Surrogate-model predictions for possibly hypothetical materials:

Calculations on the (210) facet of Zn₃MnSe₄ (space group P-43m) (from the bulk band edges) with ML-HSE06 yield a VBM depth below vacuum of 6.35 eV.

With ML-r2SCAN+U, we obtain for the (011) facet of NaMgNiF₆ (space group C2/c) (from the bulk band edges) a VBM depth below vacuum of 8.46 eV.